Approximate values from a learned model for known or invented materials:

Calculations on monolayer h-BN on VS2 with ML-r2SCAN+rVV10 yield an unrelaxed work of adhesion of 0.30 J/m2.
With ML-DFT (r2SCAN), we obtain for the (110) surface of Be5Ge2As3O8F3 in P21 (from the bulk band edges) an ionization potential (IP) of 6.01 eV.
Calculations on Cs<sub>3</sub>NaLi<sub>4</sub>Pt<sub>4</sub>Se<sub>8</sub> in C2/m with ML-hybrid DFT (HSE06) yield a predicted bandgap of 1.91 eV.
Calculations on the interface of Si<sub>1−x</sub>Ge<sub>x</sub> (x = 0.96875) with In<sub>0.3125</sub>Al<sub>0.1875</sub>Ga<sub>0.5</sub>P on a (001) GaAs substrate with ML-HSE06 + spin-orbit coupling (remark: this method failed a lab check) yield a valence band offset (Si<sub>0.03125</sub>Ge<sub>0.96875</sub> relative to In<sub>0.3125</sub>Al<sub>0.1875</sub>Ga<sub>0.5</sub>P) of 1.06 eV.
With ML-r2SCAN with HSE06 band edges, we obtain for a VIr<sub>3</sub>/ZnSe(110) Schottky junction (remark: this method failed a lab check) an n-type barrier height of 0.85 eV.
Calculations on PaO3 in C2/m with ML-r2SCAN+U+rVV10 (remark: without LO-TO splitting) yield an ω<sub>max</sub>(Γ) of 904 cm⁻¹.
With ML-DFT (r2SCAN), we obtain for magnesium ruthenium oxide (Mg<sub>11</sub>Ru<sub>10</sub>O<sub>33</sub>) in R3 a bulk modulus of 177 GPa.
Calculations on CaZn2Te2S in Imm2 with ML-r2SCAN+rVV10 yield a modulus of elasticity in shear of 11.8 GPa.
With ML-RPBE, we obtain for the (112) surface of MnPd4 in I4/m a DFT (RPBE) adsorption energy for H* of -0.37 eV.
With an ML model of a learned potential, we obtain for Al<sub>0.4</sub>Si<sub>0.38</sub>La<sub>0.22</sub>O<sub>0.845</sub>N<sub>0.563</sub> glass a mass per unit volume of 3.90 g/cm^3.
With ML-r2SCAN+rVV10, we obtain for a (0001)-oriented surface of Pd-Co-Ni compound PdCo<sub>3</sub>Ni<sub>2</sub> in P-3m1 an electron work function of 4.79 eV.
With ML-DFT (r2SCAN), we obtain for a (1 0 1)-oriented surface of scandium germanide (Sc<sub>2</sub>Ge<sub>5</sub>) in Pmmn an electron work function of 4.44 eV.
Calculations on rubidium gold bromide (Rb<sub>3</sub>Au<sub>2</sub>Br) in I4/mmm with ML-r2SCAN+rVV10 yield a bulk modulus of 14.2 GPa.
With ML-hybrid DFT (HSE06), we obtain for Eu<sub>4</sub>P<sub>2</sub>IBr in P312 a predicted bandgap of 0.91 eV.
With ML-r2SCAN+rVV10, we obtain for LiTiO<sub>2</sub>F in C2/m an enthalpy of formation of -3.24 eV per atom.
With ML-DFT (r2SCAN), we obtain for the (221) surface of Pt2ZnGe in Fm-3m an E<sub>ads</sub>(O) from r2SCAN of 0.84 eV.